Values estimated by a neural network for possibly hypothetical materials.

We ran ML-r²SCAN on Ba2Pd6SnGe in C2/m and found that its smallest eigenvalue of the unscreened plasma frequency tensor is 2.69 eV.